## Ba5Nb4O15 (P-3c1), (0001) surface
ML-r²SCAN results
ionisation energy: 5.2 eV

## monoclinic SrLa$_{2}$Ga$_{2}$O$_{7}$ (Cc), (22$\bar{1}$) slab
ML-r²SCAN results
ionisation energy: 5.7 eV

## monoclinic Sn$_{2}$SSe (P2$_{1}$/c), (100) slab
ML-r2SCAN+rVV10 results
ionisation energy: 4.8 eV

## orthorhombic SrCl$_{2}$ (Pbca), (111) slab
ML-r²SCAN results
ionisation energy: 7.4 eV

## trigonal MoSiSe$_{2}$S$_{2}$ (P3m1), (01$\bar{1}$2) slab
ML-r²SCAN results
ionisation energy: 5.4 eV

## monoclinic CsNa$_{11}$BiV$_{3}$O$_{16}$ (Cm), (010) slab
ML-r²SCAN results
ionisation energy: 4.2 eV

## orthorhombic KZnHoTe$_{3}$ (Cmcm), (010) slab
ML-r2SCAN+rVV10 results
remark: 4f levels left out
ionisation energy: 3.4 eV

## trigonal RbGaSbH (P3m1), (10$\bar{1}$3) slab
ML-r2SCAN+rVV10 results
ionisation energy: 3.7 eV

## rhombohedral MgAl$_{4}$N$_{4}$ (R$\bar{3}$m), (20$\bar{2}$5) slab
ML-r²SCAN results
ionisation energy: 3.6 eV

## triclinic Si$_{2}$Sb$_{2}$TeSe$_{5}$ (P$\bar{1}$), (010) slab
ML-r2SCAN+rVV10 results
ionisation energy: 5.4 eV

## monoclinic Ga$_{2}$HfTaN$_{5}$ (Pc), (010) slab
ML-r²SCAN results
ionisation energy: 5.4 eV

## rhombohedral CoGaAl$_{2}$O$_{6}$ (R3), (10$\bar{1}$4) slab
ML-r²SCAN results
ionisation energy: 6.5 eV

## orthorhombic LuCuZrS$_{4}$ (Imma), (011) slab
ML-r2SCAN+rVV10 results
ionisation energy: 4.5 eV

## monoclinic Y$_{2}$SrNSe$_{2}$F (P2$_{1}$/m), (100) slab
ML-r2SCAN+rVV10 results
ionisation energy: 4.8 eV

## orthorhombic MgGeF$_{4}$ (Cmcm), (001) slab
ML-r²SCAN results
ionisation energy: 6.8 eV

## triclinic Li$_{3}$V$_{12}$AgO$_{32}$ (P$\bar{1}$), (100) slab
ML-r²SCAN results
ionisation energy: 6.9 eV

## orthorhombic MnAl$_{2}$SiN$_{4}$ (Pmn2$_{1}$), (102) slab
ML-r²SCAN results
ionisation energy: 4.3 eV

## orthorhombic SrCaBN$_{2}$H (Pnma), (201) slab
ML-r²SCAN results
ionisation energy: 4.0 eV

## monoclinic Ho$_{2}$GeTe$_{5}$ (C2/c), (20$\bar{1}$) slab
ML-r2SCAN+rVV10 results
remark: 4f levels left out
ionisation energy: 5.3 eV

## trigonal Pd$_{3}$P$_{2}$Se$_{6}$S$_{2}$ (P$\bar{3}$m1), (0001) slab
ML-r2SCAN+rVV10 results
ionisation energy: 6.3 eV

## Sr2P7I (P213), (201) surface
ML-r2SCAN+rVV10 results
ionisation energy: 5.0 eV

## orthorhombic CuF$_{2}$ (Pbcn), (110) slab
ML-r²SCAN results
ionisation energy: 7.3 eV

## tetragonal Y$_{3}$Nb$_{2}$InS$_{10}$ (P4bm), (110) slab
ML-r²SCAN results
ionisation energy: 5.3 eV

## tetragonal Mg$_{4}$BeS$_{5}$ (I$\bar{4}$), (120) slab
ML-r²SCAN results
ionisation energy: 6.6 eV